Formula & Space group & Theory & Predicted band gap [eV] \\
\hline
VPt$_{3}$Rh$_{8}$ & C2/m & ML-DFT (r2SCAN) & 0.0 \\
TiP2S8 & P-4n2 & ML-r2SCAN+rVV10 & 1.4 \\
BaZn(CO$_{3}$)$_{2}$ & Pc & ML-DFT (r2SCAN) & 4.6 \\
CrPt5 & Cmmm & ML-DFT (r2SCAN) & 0.0 \\